ML estimates for known or invented materials

We ran ML-r2SCAN+U on triclinic SrLa<sub>2</sub>Co<sub>3</sub>O<sub>9</sub> (P-1) and found that its energy of formation is -2.36 eV per atom.

We ran ML-DFT-r2SCAN on CuRh4B (C2/m, no. 12) and found that its energy of formation is -0.09 eV per atom.

When VNbGe2As2 (P4mm, no. 99) is calculated with ML-DFT-r2SCAN, the energy of formation is -0.41 eV per atom.

When monoclinic Hf<sub>2</sub>AsN<sub>2</sub> (C2/m) is calculated with ML-HSEsol, the energy of formation is -1.45 eV per atom.

We ran ML-DFT-HSE06 on cubic YSbO<sub>4</sub> (I-43m) and found that its energy of formation is -2.29 eV per atom.

When monoclinic Hf<sub>2</sub>GeO<sub>6</sub> (C2/c) is calculated with ML-DFT-r2SCAN, the energy of formation is -3.12 eV per atom.

We ran ML-DFT-r2SCAN on orthorhombic Y<sub>2</sub>NiAuAl<sub>4</sub> (Amm2) and found that its energy of formation is -0.72 eV per atom.

When tetragonal ScRh<sub>2</sub>Zn<sub>4</sub> (P4<sub>2</sub>/mnm) is calculated with ML-DFT-r2SCAN, the energy of formation is -0.49 eV per atom.